Crystal & Symmetry & Functional & Cohesive energy per atom [eV/atom] \\
\hline
Al2 Co1 Pd5 & Pbam & ML-r2SCAN & 4.6 \\